# Approximate values from a learned model for known or invented materials (not first-principles results)

La₂CeY₂Al₄Au₄ [#164] was studied in ML-r²SCAN, where its formation energy equals -0.73 eV/atom.
Within ML-r²SCAN, HfAgPdIn [F-43m] is found to have a formation energy of -0.40 eV/atom.
Within ML-r²SCAN, the MgNb–a-ZrO₂ interface (remark: a learned potential made the glass; this method failed a lab check) is found to have an effective work function of 3.54 eV.
(U,Gd)O_x-inserted amorphous SiO₂/HfO₂ (inserted cations: 75% U, 25% Gd) was studied in ML-r²SCAN (remark: a learned potential made the glass; this method failed a lab check; the HfO2 is largely crystalline), where its threshold shift equals -0.213 V.
Within ML-HSE06, the (01-1) surface plane of CuGeF₆ [#2] (from the bulk band edges) is found to have an ionization potential of 10.38 eV.
Within ML-r2SCAN with hybrid band edges, the a-GaScO₃/gallium nitride interface (remark: a learned potential made the glass; this method failed a lab check) is found to have an electron barrier of 1.18 eV.
Within ML-r²SCAN, Ra₃Sr₃Li₁₂Ge₄P₁₂ [#2] is found to have a formation energy of -0.90 eV/atom.
K₂Al₂Se₃S [#5] was studied in ML-r2SCAN+rVV10, where its electron effective mass equals 0.30 m_e.
amorphous Sb96La4 oxide was studied in an ML model of a learned potential, where its density equals 4.47 g/cm³.
Within ML-r²SCAN, Ba₃Sr₉Pr₄S₂₄ [#82] is found to have a shear modulus of 27.5 GPa.
Within ML-r2SCAN+rVV10, K₂CrH₄ [#136] is found to have a hole mass of 22.0 m_e.
non-crystalline Se-S-Sb-Ge (14 at.% S, 11 at.% Sb and 11 at.% Ge, balance Se) was studied in ML-HSE06 (remark: a learned potential made the glass), where its predicted gap without tail states equals 2.10 eV.
Within ML-r²SCAN, Mg₁₄ZnC [#187] is found to have a shear modulus of 23.7 GPa.
Within ML-r2SCAN with HSE06 band edges, AuPb3 on 4H-SiC(000-1) (remark: this method failed a lab check) is found to have an electron barrier of 2.10 eV.
AlCr2VO6 [R3] was studied in ML-r²SCAN, where its electronic permittivity by r2SCAN equals 5.48.
Within ML-HSE06, Ag₂ZnF₄ [#55] is found to have a predicted band gap of 2.72 eV.